amorphous silicon scandium oxynitride (Si0.7Sc0.3O1.561N0.193) by ML-DFT (r2SCAN) (remark: a learned potential made the glass) => estimated gap with tail states 3.60 eV